# Machine-learning estimates for possibly hypothetical materials

1. CsGa(MoO3)Cl2 in Pnma: ML-DFT-r2SCAN hole mass 12.5 m_e